Predictions of a model fitted to DFT for materials that may not exist (not simulated directly)

ML-DFT (r2SCAN) predicts that the (021) surface of MnSc2Se2S2 in Cm has an ionization energy of 5.7 eV.
ML-r2SCAN+U+rVV10 gives the (010) surface of Cu2Si2O5 in P21/c an ionization energy of 5.7 eV.
ML-DFT (r2SCAN) gives the (100) surface of CTaN3 in Pnma an ionization energy of 6.4 eV.
ML-DFT (r2SCAN) predicts that the (10-10) surface of HfSi<sub>2</sub>N<sub>4</sub> in R-3, rhombohedral has an ionization energy of 5.1 eV.
ML-DFT (r2SCAN) gives the (001) surface of LiCd<sub>2</sub>Zn<sub>2</sub>AlS<sub>6</sub> in P2<sub>1</sub>, monoclinic an ionization energy of 6.4 eV.
ML-DFT (r2SCAN) gives the (001) surface of KCd<sub>2</sub>(BF<sub>4</sub>)F<sub>4</sub> in C2/m, monoclinic an ionization energy of 7.3 eV.
ML-DFT (r2SCAN) predicts that the (103) surface of TlSr<sub>2</sub>EuCu<sub>2</sub>O<sub>7</sub> in P4/mmm, tetragonal has an ionization energy of 4.7 eV.
ML-DFT (r2SCAN) predicts that the (010) surface of HgZn<sub>2</sub>Ge<sub>3</sub>As<sub>2</sub>P<sub>4</sub> in Fdd2, orthorhombic has an ionization energy of 5.3 eV.
ML-r2SCAN+rVV10 gives the (11-2) surface of Ba<sub>3</sub>ZnCd<sub>2</sub>As<sub>20</sub> in C2/m, monoclinic an ionization energy of 4.3 eV.
ML-r2SCAN+rVV10 gives the (11-20) surface of CdZnSeS in R3m an ionization energy of 6.0 eV.
ML-r2SCAN+rVV10 gives the (001) surface of BaPr<sub>2</sub>CoS<sub>5</sub> in I4/mcm, tetragonal (remark: 4f levels left out) an ionization energy of 5.7 eV.
ML-DFT (r2SCAN) gives the (0001) surface of IrFe<sub>2</sub>O(BO<sub>3</sub>)<sub>2</sub> in R32, rhombohedral an ionization energy of 5.3 eV.
ML-r2SCAN+rVV10 predicts that a (111)-oriented surface of monoclinic TiMoO4F2 in Pc has an ionization energy of 8.6 eV.
ML-r2SCAN+rVV10 gives the (101) surface of KHf<sub>2</sub>BiSe<sub>7</sub> in P2<sub>1</sub>/m, monoclinic an ionization energy of 4.7 eV.
ML-r2SCAN+rVV10 predicts that the (112) surface of BaMgS<sub>2</sub> in I4/mcm, tetragonal has an ionization energy of 5.2 eV.
ML-DFT (r2SCAN) gives the (201) surface of magnesium orthostannate in Pbam, orthorhombic an ionization energy of 6.0 eV.
ML-DFT (r2SCAN) gives the (121) surface of magnesium orthosilicate in Imma, orthorhombic an ionization energy of 6.0 eV.
ML-r2SCAN+rVV10 gives the (100) surface of Na2SrCl4 in C2/m an ionization energy of 7.4 eV.
ML-DFT (r2SCAN) predicts that the (001) surface of Ge2ZnO4 in I41/amd has an ionization energy of 5.8 eV.
ML-r2SCAN+rVV10 predicts that the (1-21) surface of KCuSbCl<sub>6</sub> in P1, triclinic has an ionization energy of 6.9 eV.
ML-DFT (r2SCAN) gives the (100) surface of Pr3Sb5O12 in I-43m (remark: 4f levels left out) an ionization energy of 4.9 eV.
ML-r2SCAN+D4 gives the (001) surface of DySeI in Pmmn, orthorhombic (remark: 4f levels left out) an ionization energy of 6.5 eV.
ML-DFT (r2SCAN) predicts that the (21-31) surface of Al<sub>3</sub>O<sub>3</sub>N in P6<sub>3</sub>/m, hexagonal has an ionization energy of 5.5 eV.
ML-DFT (r2SCAN) gives the (010) surface of VSi<sub>2</sub>S<sub>2</sub> in P2<sub>1</sub>/c, monoclinic an ionization energy of 5.0 eV.